About these data: all values are estimated by a machine-learned model of the named method and are neither calculated nor measured. Some random noise has been added.

System: the complex formed by Ru at the Ge position and N at the Ge position (Ru_Ge–N_Ge) in zinc-blende Si₀.₅Ge₀.₅ (an ordered alloy); functional: ML-predicted HSE06; complex binding energy for neutral defects (isolated defects minus complex): 1.40 eV.
The interface segregation energy (referenced to the dopant inside the semiconductor, negative if the best interface site attracts it) for In on a host lattice site at the interface between Zr2Rh and Ge(111) (remark: an idealized interface), according to ML-predicted r²SCAN, is -0.3 eV.
The attachment energy (one extra neutral interstitial joining a neutral cluster, positive if bound) that ML-predicted HSE06 assigns to the defect in diamond cubic Si (Fd-3m) made by adding Li at an interstitial site to a single C4V defect is 3.2 eV.
For an interface holding 7.2 atoms/nm² of B between Be(0001) and KBr(110) (remark: this method failed a lab check: a work of adhesion's change between two substrates), the ML-predicted r2SCAN+rVV10 work of adhesion (energy per area to part the interface into relaxed surfaces, leaving the impurity where the energy is lower) is 0.3 J m⁻².
In the ML-predicted HSE06 description of Bi on Ge's site next to interstitial Na in zinc-blende SiGe (F-43m, an ordered alloy), the pairing energy for neutral pair from neutral constituents (positive = bound) is 0.3 eV.
Entry for substitutional nitrogen on the oxygen site complexed with the palladium interstitial in α-quartz GeO2: ML-predicted HSE06 pair binding energy (neutral pair from neutral constituents, isolated defects minus complex) = 4.1 eV.
What does ML-predicted HSE06 give for the binding energy (positive if they attract) (between neutral defects) of Ni on Si's site next to interstitial O in diamond cubic Si (Fd-3m)? about 0.39 eV.
Evaluating the work of separation (relaxed, with the impurity staying on whichever surface gives the lower energy) for the Pb(111)/B-terminated VB2(0001) interface with O at an areal density of 5.8 nm^-2 (remark: not checked against measurements) with ML-predicted r²SCAN gives 0.87 J m⁻².
Checked the ML-predicted HSE06 binding energy (positive if they attract) (between neutral defects) for P on O's site next to Sb on O's site in rutile TiO2 (P42/mnm) and got about 0.3 eV.
Entry for a vacancy of P next to interstitial Ag in zinc-blende InP (F-43m): ML-predicted HSE06 binding energy of the complex for neutral pair from neutral constituents (energy cost of separating the pair) = 1.8 eV.
The ML-predicted HSE06 number for the cumulative binding energy of a vacancy with three B and one S on neighbouring lattice sites in germanium (Ge) (remark: all defects neutral) is about 2.6 eV.
